Learned estimates of DFT results for possibly hypothetical materials (not first-principles results).

| Compound | Symmetry | Case | Method | Remark | Result |
|---|---|---|---|---|---|
| SrZrO3/NaTaO3 (substrate: SrZr0.75Ti0.25O3(001)) | - | - | an ML model of a dielectric-dependent hybrid + spin-orbit coupling | this method failed a lab check | Ec(NaTaO3) - Ec(SrZrO3) -1.49 eV |
| ZrPt3–3C-SiC (001) interface | - | - | ML-r²SCAN with HSE06 band edges | this method failed a lab check | n-type Schottky barrier height 0.70 eV |
| Ba2Ca2BeZnSn2Te8 | Cm | absolute temperature 300 K | ML-r²SCAN+rVV10 | - | isotopically pure lattice thermal conductivity 0.62 W m⁻¹ K⁻¹ |
| CoTe24Pt6Rh9 | Amm2 | - | ML-r2SCAN | - | bulk modulus B 85 GPa |
| PbCu7W8O32 (lead copper tungsten oxide) | P1 | - | ML-r²SCAN+U | - | shear modulus G 51 GPa |
| ScPd2Bi4 | I4/mmm | - | ML-r2SCAN | - | unscreened plasma frequency ωp from the r²SCAN functional 4.50 eV |
| Ba2SnS4 (barium tin sulfide) | P2_1/m | point defect H_i | ML-HSE06 | further charges may be stable | (+/0) level relative to the valence band maximum 2.14 eV |
| In0.8125Al0.125Ga0.0625As/In0.4375Al0.5625As0.875Sb0.125 on GaSb(001) | - | - | ML-HSE06 + spin-orbit coupling | this method failed a lab check | Ev(In0.8125Al0.125Ga0.0625As) - Ev(In0.4375Al0.5625As0.875Sb0.125) 0.00 eV |
| amorphous Mo82P18 oxide | - | - | ML-r²SCAN+rVV10 | a learned potential made the glass | ΔE_form -2.25 eV per atom |
| C35H4 | P-1 | - | ML-r²SCAN+rVV10 | - | predicted energy gap 0.00 eV |
| Ag2Te7C6Se5F6 | P1 | - | ML-r²SCAN+rVV10 | - | E_f -0.44 eV per atom |
| CsSc2F7 (cesium scandium fluoride) | Cmmm | Cs_Sc–Sc_Cs double antisite, charge: 0 | ML-r2SCAN | - | ΔE for site exchange of a nearby atom pair 4.22 eV |
| Fe3Si (100) on CaZn2As2 (10-11) | - | - | ML-r²SCAN+rVV10 with HSE06 band edges | this method failed a lab check | n-type Schottky barrier height 0.65 eV |
| BaAgTeF | P4/nmm | K on Ba's site, in the growth that favours it most | ML-r²SCAN+rVV10 with HSE06 band edges | further charges may be stable | defect formation energy at mid-gap -0.66 eV |
| ordered Mg0.25Hg0.5Cd0.25Te | I-42m | point defect Li_Hg | ML-r²SCAN+rVV10 with HSE06 band edges | further charges may be stable | (0/-) level relative to the valence band maximum 0.02 eV |
| KFeP2O7 | P2_1/c | - | ML-r²SCAN+U, with HSE06's ε∞ | - | static relative permittivity 8.2 |